* Cu8AsBi2Te3 [C2], v_Te⁰ center, under tellurium-rich conditions: ML-r²SCAN+rVV10 formation energy 1.89 eV
* Pb3ZnHf4Sr4O16 [P212121], v_O⁰ center, under oxygen-rich conditions: ML-r²SCAN formation energy 5.13 eV
* AlZn5Sc6 [Immm]: ML-r²SCAN bulk modulus 81 GPa
* Na2W3O12Te [P21/c]: ML-r²SCAN estimated band gap 3.05 eV
* a-Hf0.51Y0.4Al0.09O1.755: ML-r²SCAN+rVV10 (remark: a learned potential made the glass) density 7.35 g/cm³
* UMgSrI [P-3m1]: ML-HSE06 estimated band gap 0.00 eV
* Be4CoSi(111) surface [F-43m]: ML-r²SCAN surface energy 1.49 J/m2
* W3Pr2O12 [Pbcn]: ML-r²SCAN+U (remark: without LO-TO splitting) highest zone-center phonon 1016 cm-1